A fitted model's guesses for known or invented materials (not simulated directly):

Task: estimate the ML-r2SCAN result for Ir2Zn3Sn2 (P-6m2).
Answer: formation energy from the elements -0.2 eV atom⁻¹